compound; symmetry; case; method; remark; result
ZnSi3Cu2; P21/m; -; ML-r²SCAN; -; formation energy from the elements 0.0 eV atom⁻¹
C2/c Y2GeO5(20-1) on P-6m2 GaSe(0001); -; -; ML-r²SCAN+rVV10 with HSE06 band edges; -; valence band step from GaSe to Y2GeO5 -2.0 eV
(100)-oriented RbP7 surface; Pbcm; from the bulk band edges; ML-r²SCAN+rVV10; -; ionization energy 4.6 eV
Te in Ti at 400 K; -; -; ML-r²SCAN; -; ΔG_seg at grain boundaries -0.5 eV
CaNb2O6; P21/c; (010) surface; ML-r²SCAN; -; ionization energy 6.9 eV
CaMg2Hf2O7; I4/mmm; temp. 300 K; ML-r²SCAN; -; isotopically pure lattice thermal conductivity 3.2 W m-1 K-1
LiLuMg2Cd4Te8; P3m1; neutral Te vacancy, Te-rich; ML-r²SCANh; -; defect formation enthalpy ΔH_f 2.7 eV
ordered Cd0.5Zn0.5Se; P-4m2; Li dopant on a Cd site (Li_Cd); ML-r²SCAN+rVV10 with HSE06 band edges; further charges may be stable; (-/0) acceptor level above the valence band 0.1 eV
(010)-oriented KBiO2 surface; C2/c; -; an ML model of the study of adsorption in HSE06+D4 (starting from r²SCAN's structures); -; HSE06-D4 adsorption energy of H2O -0.6 eV
amorphous Si58Ca17B16Mg9 oxide; -; -; ML-r²SCAN; a learned potential made the glass; static relative permittivity 5.8
K3In4Sb4; C2/m; -; ML-GGA-PBEsol; -; resistivity ρ at 300 K 116 micro-ohm cm
nickel pyroarsenate; C2/m; -; ML-r²SCAN+U; -; predicted band gap 3.4 eV